# Learned estimates of DFT results

ML-r2SCAN predicts that Fe2BNiN (P4/mmm) has an Im ε_inter at ħω = 5 eV of 9.

ML-r2SCAN predicts that AlCoSc (P-62m) has an Im ε_inter at ħω = 5 eV of 6.9.

ML-r2SCAN gives Ag3Au2K (Cmmm) an Im ε_inter at ħω = 5 eV of 3.6.

ML-r2SCAN predicts that GaCdCu (P63/mmc) has an Im ε_inter at ħω = 5 eV of 3.7.